Approximate values from a learned model for possibly hypothetical materials:

crystal	space group	theory	minimum plasma frequency [eV]
BaMg3Al2	C2/m	ML-r²SCAN	2.53